Estimated by a model fitted to DFT

At the estimated r2SCAN+rVV10 level, the hexagonal Ru7B3 (10-10)/CuAu-type NbIr (101) interface shows a work of separation per unit area of 4.95 J m-2. At the estimated r2SCAN+rVV10 level, P63/mmc AuSn(0001) on P-3m1 SiTe2(01-11) shows a work of separation per unit area of 1.12 J m-2.